ordered Cs₀.₇₅Li₀.₂₅I (#65) by ML-r²SCAN+rVV10 -> effective mass of a hole (m*h) 2.5 m₀
amorphous Y₀.₈Si₀.₂O₁.₆/GaSb interface by ML-r²SCAN with hybrid band edges (remark: a learned potential made the glass; this method failed a lab check) -> conduction band offset ΔEc (positive if lower in GaSb) 2.5 eV
SiO₂(100) (P4₁2₁2)/tetragonal K₂HgO₂(001) by ML-r²SCAN+rVV10 with HSE06 band edges -> valence band offset ΔEv (positive if lower in K₂HgO₂) -2.2 eV
Bi₂Sr₂RbCs (#99), (001) slab, from the bulk band edges by ML-HSE06 -> valence band maximum below the vacuum level 2.5 eV
Ru₂CrV₅ (#139) by ML-r2SCAN -> electrical resistivity at 300 K 10 μΩ·cm
PbGeO3/NaTa0.5Sb0.5O3 on PbGeO3(001) by an ML model of a dielectric-dependent hybrid + spin-orbit coupling (remark: this method failed a lab check) -> valence band offset ΔEv (positive if lower in NaTa₀.₅Sb₀.₅O₃) 1.5 eV
PdNi₃Sb₄ (#174) by ML-r²SCAN+rVV10 -> formation energy per atom -0.3 eV per atom
KCsGe₇Se₅S₁₀ (#1) by ML-r²SCAN and r²SCAN+rVV10 -> εs 8